Crystal; Symmetry; System; Functional; Migration energy [eV]
ScYAsS; R3m; sulfur interstitial migration, path: the easiest; ML-r²SCAN+rVV10 on a learned potential's paths; 1.09
Y2Al3Sn4; Cmce; tin diffusion via vacancies, path: the easiest; ML-r²SCAN on a learned potential's paths; 0.46
PrGe2Al2; P4/nmm; Al migration by the vacancy mechanism, path: the easiest; ML-r²SCAN on a learned potential's paths; 0.70
Ta5Al3C; P63/mcm; carbon diffusion via vacancies, path: the easiest; ML-r²SCAN on a learned potential's paths; 3.28
SrIrF6·2H2O; P21/c; fluorine diffusion via vacancies, ion charge: -1, path: the easiest; ML-HSE06 on a learned potential's paths; 0.49
Cs6PdGe2S8; P-1; cesium interstitial migration, ion charge: 1, path: the easiest; ML-HSE06 on a learned potential's paths; 0.30
zinc selenide; Pnma; selenium diffusion via vacancies, ion charge: -2, path: the easiest; ML-r²SCAN+rVV10 on a learned potential's paths; 1.20
InAl7Sb8; F-43m; Sb migration by the vacancy mechanism, charge: -3, path: the easiest; ML-r²SCAN+rVV10 on a learned potential's paths; 2.04